ML estimates for possibly hypothetical materials (not calculations).

We ran ML-DFT (r2SCAN) on Sn₄NiMnLa₂ (Amm2, #38) and found that its elastic stiffness C12 is 49 GPa.